Hf4CoGa12 (Im-3m) by ML-r2SCAN -> magnetic energy difference ΔE = E_other − EFM (lowest-energy other order) -1 meV per magnetic atom
Sr2RhGe2 (C2/m) by ML-r2SCAN -> volume per atom 25.1 A^3/atom
NiGeS3 (P-3m1), at 300 K by ML-r²SCAN+rVV10 -> wavenumber below which vibrational modes carry 90% of the heat current 153 1/cm
AlPdIn5 (P4/mmm) by ML-r2SCAN -> volume per atom 22.8 A^3/atom
LiRh3 (I212121) by ML-r2SCAN -> Im ε_inter at ħω = 2 eV 27.1
Fr3Fe2F9 (I4mm), temp. 300 K by ML-r²SCAN+U -> constant-volume volumetric heat capacity ρc_v 1.90 MJ/(m³ K)
MgSc4Mn16O40 (Cc) by ML-r²SCAN+U+rVV10 and HSE06 -> highest infrared intensity among the vibrational modes 4545 km/mol
Ca2La3ScPa4Ge3 (P-4m2) by ML-r2SCAN -> reflectivity (450 nm) 52.7 %